Neural-network predictions for materials that may not exist (not first-principles results).

Task: estimate the ML-r2SCAN+rVV10 result for NaGeSiN₃ (Cc).
Answer: estimated E_g 3.9 eV